a stack with a mixed oxide of ytterbium (75%) and thallium (25%) between amorphous SiO2 and amorphous HfO2 was studied in ML-r2SCAN meta-GGA (remark: a learned potential made the glass; this method failed a lab check; the HfO2 is largely crystalline), where its V_th shift equals -0.49 V. Within ML-r2SCAN meta-GGA, CuCaSb2 (P4/nmm) is found to have an intraband plasma frequency of 4.9 eV. Within ML-r2SCAN+rVV10, TeOF (P1) is found to have a formation energy per atom of -1.4 eV/atom. Si2B13P3 (P-1) was studied in ML-HSE06 hybrid DFT, where its predicted VBM–CBM gap equals 2.3 eV. Ge12As27Se61 glass (at.%) was studied in ML-r2SCAN+D3 (remark: a learned potential made the glass), where its predicted bandgap energy with band tails omitted equals 1.8 eV. Within ML-r2SCAN+rVV10, W22In12Si66 glass (at.%) (remark: a learned potential made the glass) is found to have a density (d) of 7.4 g cm⁻³. MoLuBa2O6 (P2_1/c) was studied in ML-r2SCAN+U (remark: without LO-TO splitting), where its ω_max(Γ) equals 801 cm⁻¹. The Hg_{i} defect in DyK3As2S8 (C2/c) was studied in an ML model of the study of a defect (r2SCAN+rVV10, against HSE06's band edges) (remark: further charges may be stable), where its defect formation energy for a midgap Fermi level, minimized over the allowed atomic chemical potentials equals 1.8 eV.